# Values estimated by a neural network for real and hypothetical materials

Task: estimate the ML-r²SCAN+rVV10 result for CoZn5 (Cmmm).
Answer: mean linear CTE at 300 K 19 ×10⁻⁶ K⁻¹

Q: What does ML-r2SCAN give for BaC (C2/m, no. 12)?
A: The mean linear CTE at 300 K is 17 ×10⁻⁶ K⁻¹.

Q: What does ML-r²SCAN, quasi-harmonic to first order give for Ga3Te2 (R-3m, no. 166)?
A: The mean linear thermal expansion coefficient at 300 K from r2SCAN is 20 ×10⁻⁶ K⁻¹.

Q: What does ML-r²SCAN, quasi-harmonic to first order give for Ni3Fe (Pm-3m, no. 221)?
A: The mean linear thermal expansion coefficient at 300 K from r2SCAN is 10 ×10⁻⁶ K⁻¹.

Q: What does ML-r²SCAN+rVV10 give for Ga3Te4 (I-43d, no. 220)?
A: The mean linear CTE at 300 K is 15 ×10⁻⁶ K⁻¹.

Q: What does ML-r²SCAN, quasi-harmonic to first order give for Mn4MgP2 (Cmmm, no. 65)?
A: The mean linear thermal expansion coefficient at 300 K from r2SCAN is 17 ×10⁻⁶ K⁻¹.

Q: What does ML-r²SCAN+rVV10 give for Be3MgTe4 (P-43m, no. 215)?
A: The mean linear CTE at 300 K is 8 ×10⁻⁶ K⁻¹.

Q: What does ML-r²SCAN+rVV10, quasi-harmonic to first order give for Au2Y2Ca2Se3S3 (P-1, no. 2)?
A: The mean linear thermal expansion coefficient at 300 K from r2SCAN is 12 ×10⁻⁶ K⁻¹.